Estimated by a model fitted to DFT

ML-estimated HSE06 gives the Li–N complex (Liᵢ–Nᵢ) in monoclinic hafnia (remark: shallow levels aren't counted) a (0/-2) defect level above the top of the valence band of 3.43 eV.